formula, symmetry, case, functional, remark, (+1/0) thermodynamic transition level above the valence band edge [eV]
Al4C2SeS, I-4, cobalt substitutional on aluminum (Co_Al), ML-hybrid DFT (HSE06), further charges may be stable, 0.31
C6H10N3O11P2Tb, C2/c, Sn on C's site, ML-DD-RSH-CAM, further charges may be stable; 4f levels left out, 2.48